amorphous Ta62Si15W23 | ML-r2SCAN meta-GGA (remark: a learned potential made the glass) | formation energy E_f: 0.01 eV/atom
amorphous Si75Mo25 oxynitride with 45% N | ML-r²SCAN+rVV10 (remark: a learned potential made the glass) | density ρ: 3.50 g cm⁻³
ordered SrScSi0.75Ge0.25BO6 (P-1) | ML-HSE06 hybrid DFT | ε∞: 3.13
a-Ga–Ge–As–Se (16 at.% Ga, 11 at.% Ge, 26 at.% As and 47 at.% Se) | ML-r²SCAN+rVV10 (remark: a learned potential made the glass) | Young's modulus: 27.7 GPa
SrTeSe3 (P212121), neutral Se vacancy, Se-rich | ML-r²SCAN+rVV10 | formation energy: 0.81 eV
molybdenum dinitride (P-6m2), S_N | an ML model of the study of a defect (r²SCAN, against HSE06's band edges) (remark: further charges may be stable) | energy of formation of the defect with the Fermi energy at the gap centre, in the growth limit that favours it: 3.49 eV
P21/c Ba3As14(010) on Fm-3m SrF2(111) | ML-r²SCAN+rVV10 with HSE06 band edges | VBO (Ba3As14 relative to SrF2): 4.84 eV
SrPd3Ge (Imma), (114) surface | ML-r2SCAN meta-GGA | E_vac − EF: 3.81 eV